A fitted model's guesses for real and hypothetical materials

1. Ca₂NpMoO₆ (space group #12): ML-r2SCAN+U electron mass parallel to the c-axis 3.7 mₑ
2. Hg₄BeIn₂Te₈ (space group #119): ML-r²SCAN electron mass parallel to the c-axis 0.084 mₑ
3. LaGaSe₂ (space group #166): ML-r2SCAN+rVV10 electron mass parallel to the c-axis 1.15 mₑ
4. PtIrBr7 (space group C2/c): ML-r2SCAN+rVV10 electron mass parallel to the c-axis 1.22 mₑ
5. CeY3B5O14 (space group C2/m): ML-r²SCAN electron mass parallel to the c-axis 32 mₑ
6. Na₃IrCl₆ (space group #14): ML-r²SCAN electron mass parallel to the c-axis 3.1 mₑ
7. CoSnNbO₆ (space group #150): ML-r2SCAN+U electron mass parallel to the c-axis 1.67 mₑ
8. Cs₂TcI₄Cl₂ (space group #12): ML-r2SCAN+rVV10 electron mass parallel to the c-axis 4.6 mₑ
9. C₅H₅Br₂O (space group #29): ML-r2SCAN+rVV10 electron mass parallel to the c-axis 4.4 mₑ
10. SrAc₂ZnO₅ (space group #15): ML-r²SCAN electron mass parallel to the c-axis 0.45 mₑ
11. C₁₀H₁₂MoO₂S₄ (space group #2): ML-r2SCAN+rVV10 electron mass parallel to the c-axis 4.4 mₑ
12. Ca(SbF₆)₂ (space group #115): ML-r2SCAN+rVV10 electron mass parallel to the c-axis 0.85 mₑ